Surrogate-model predictions

estimated HSE predicts that a Na_{Hf}-Sc_{Hf} pair in monoclinic HfO2 (remark: shallow levels aren't counted) has a transition level ε(0/-) measured from the VBM of 0.88 eV.